Machine-learning estimates, not calculations

Within estimated HSE06, a phosphorus-for-carbon substitution adjacent to the silicon vacancy in 4H-silicon carbide is found to have a pairing energy (energy released on pairing) for P_C^+ + V_Si^3- → (P_C–V_Si)^2- of 3.43 eV. A nitrogen-for-oxygen substitution adjacent to interstitial copper in hexagonal lanthanum oxide was studied in ML-predicted HSE06, where its pairing energy (energy released on pairing) for N_O^0 + Cu_i^2+ → (N_O–Cu_i)^2+ equals 0.47 eV. N on S's site next to a vacancy of S in 2H-MoS2 (P63/mmc) was studied in ML-predicted HSE06, where its pairing energy (energy released on pairing) for N_S^0 + V_S^0 + h⁺ → (N_S–V_S)^+ equals 0.76 eV. A silver-for-zirconium substitution adjacent to a niobium-for-zirconium substitution in monoclinic zirconia was studied in ML-predicted HSE06, where its pairing energy (energy released on pairing) for Fermi level at the conduction band minimum equals -0.42 eV. A carbon-for-oxygen substitution adjacent to a rhenium-for-gallium substitution in β-gallium oxide (C2/m) was studied in ML-predicted HSE06, where its pairing energy (energy released on pairing) for C_O^0 + Re_Ga^0 → (C_O–Re_Ga)^0 equals 1.66 eV. Within ML-estimated HSE06, a silver-for-zinc substitution adjacent to a molybdenum-for-zinc substitution in B4 zinc oxide is found to have a pairing energy (energy released on pairing) for Ag_Zn^0 + Mo_Zn^3+ → (Ag_Zn–Mo_Zn)^3+ of 0.3 eV. Within surrogate HSE06, a silicon-for-tin substitution adjacent to a tantalum-for-tin substitution in rutile tin dioxide is found to have a pairing energy (energy released on pairing) for Fermi level at the conduction band minimum of 0.21 eV. Within ML-predicted HSE06, interstitial fluorine adjacent to interstitial lithium in germanium-I is found to have a pairing energy (energy released on pairing) for F_i^- + Li_i^+ → (F_i–Li_i)^0 of 0.55 eV.